At the ML-r2SCAN+rVV10 level, TlLi<sub>4</sub>Br<sub>5</sub> (P3m1) shows a hole mass of 1.21 m_e. According to ML-HSE06 with spin–orbit coupling, the InGaAs (93.75% In)–InAlP (68.75% In) heterointerface on a (110) InP substrate (remark: this method failed a lab check) has a hole barrier from the first layer into the second of 0.67 eV. According to ML-r2SCAN+rVV10, Ga<sub>2</sub>CaAs<sub>2</sub> (R-3m) (T/K = 300) has an isotopically pure lattice thermal conductivity of 8.6 W/(m K). According to ML-DFT (r2SCAN), a dilute Ag impurity in fcc platinum has a heat of solution from its element of 0.06 eV. At the ML-hybrid DFT (HSE06) level, WRu<sub>3</sub> (C2/m) shows an estimated band gap of 0.00 eV. According to ML-r2SCAN+rVV10, an iridium oxide (110) contact to 1L-BiOBr has a unrelaxed work of separation of 0.74 J/m². According to ML-DFT (r2SCAN), the Ca<sub>2</sub>C<sub>3</sub>(100) surface (I-43d) has a work function of 2.43 eV. At the ML-DFT (r2SCAN) level, Hf<sub>3</sub>Pb on top of amorphous silica (remark: a learned potential made the glass) shows a unrelaxed work of separation of 0.96 J/m².